Machine-learning estimates, not calculations

[ML-r2SCAN+rVV10] cubic BaSnO3(110)/monoclinic MgMoO4(110) interface: work per unit area to separate the interface into two free surfaces = 0.98 J/m2
[ML-r2SCAN+rVV10] cubic YZn(110)/tetragonal CuGaS2(101) interface (remark: this method failed a lab check: work of separation): work per unit area to separate the interface into two free surfaces = 1.98 J/m2
[ML-r2SCAN+rVV10] orthorhombic Sb2S3(100)/tetragonal Ba4Sb2O(001) interface: work per unit area to separate the interface into two free surfaces = 0.65 J/m2
[ML-r2SCAN+rVV10] F-43m BAs(111)A on Fm-3m BaTe(100): work per unit area to separate the interface into two free surfaces = 0.47 J/m2
[ML-r2SCAN+rVV10] wurtz-stannite AgCd2GaS4(100)/cubic BAs(100) interface: work per unit area to separate the interface into two free surfaces = 1.23 J/m2
[ML-r2SCAN+rVV10] AlB2-type YSi2(10-11)/cubic GeTe(111) interface (remark: this method failed a lab check: work of separation): work per unit area to separate the interface into two free surfaces = 0.76 J/m2
[ML-r2SCAN+rVV10] R-3m Ba2NF(0001) on P63/mmc TlInS2(0001): work per unit area to separate the interface into two free surfaces = 0.39 J/m2
[ML-r2SCAN+rVV10] Pm-3m RuAl(110) on Fm-3m Rb2Te(110) (remark: this method failed a lab check: work of separation): work per unit area to separate the interface into two free surfaces = 0.86 J/m2
[ML-r2SCAN+rVV10] Pm-3m MgAg(111) on P-3m1 Sc2C(01-11): work per unit area to separate the interface into two free surfaces = 1.89 J/m2
[ML-r2SCAN+rVV10] cubic Rb2S(110)/perovskite YScO3(001) interface: work per unit area to separate the interface into two free surfaces = 0.92 J/m2
[ML-r2SCAN+rVV10] I4/mmm Pt2Si(112) on R-3m NaYS2(0001) (remark: this method failed a lab check: work of separation): work per unit area to separate the interface into two free surfaces = 0.5 J/m2
[ML-r2SCAN+rVV10] A15 Nb3Au(111)/orthorhombic HfSi2(010) interface: work per unit area to separate the interface into two free surfaces = 3.88 J/m2
[ML-r2SCAN+rVV10] tetragonal AcOCl(001)/cubic BaF2(110) interface: work per unit area to separate the interface into two free surfaces = 0.55 J/m2
[ML-r2SCAN+rVV10] orthorhombic ScGe(010)/orthorhombic HfGeTe4(010) interface (remark: this method failed a lab check: work of separation): work per unit area to separate the interface into two free surfaces = 0.89 J/m2
[ML-r2SCAN+rVV10] rhombohedral GeSb2Te4(0001)/β-K2SO4(100) interface: work per unit area to separate the interface into two free surfaces = 0.15 J/m2
[ML-r2SCAN+rVV10] rutile RuO2(110)/cubic YZn(100) interface: work per unit area to separate the interface into two free surfaces = 5.24 J/m2
[ML-r2SCAN+rVV10] Pm-3m ThTe(111) on I-42d CuInSe2(101) (remark: this method failed a lab check: work of separation): work per unit area to separate the interface into two free surfaces = 2.4 J/m2
[ML-r2SCAN+rVV10] tetragonal Si3Ge(112) [diamond structure (110)]/tetragonal AlGaAs2(100) [zincblende (110)] interface: work per unit area to separate the interface into two free surfaces = 2.39 J/m2
[ML-r2SCAN+rVV10] cubic Fe4N(100)/hexagonal Be(0001) interface: work per unit area to separate the interface into two free surfaces = 3.97 J/m2
[ML-r2SCAN+rVV10] tetragonal MoSi2(001)/orthorhombic Ag2GeO3(001) interface (remark: this method failed a lab check: work of separation): work per unit area to separate the interface into two free surfaces = 2.54 J/m2
[ML-r2SCAN+rVV10] Cd(0001) on NaCl(001) (rock salt structure) (remark: this method failed a lab check: a work of adhesion's change between two substrates): reversible work per unit area to separate the interface into two free surfaces = 0.29 J/m2
[ML-r2SCAN+rVV10] C15 YRh2(110)/tetragonal AgInSe2(110) interface (remark: this method failed a lab check: work of separation): work per unit area to separate the interface into two free surfaces = 2.15 J/m2
[ML-r2SCAN+rVV10] orthorhombic Nb2C(100)/cubic NaF(100) interface (remark: this method failed a lab check: work of separation): work per unit area to separate the interface into two free surfaces = 1.05 J/m2
[ML-r2SCAN+rVV10] cubic Ir(110)/D03 LaMg3(110) interface: work per unit area to separate the interface into two free surfaces = 4.36 J/m2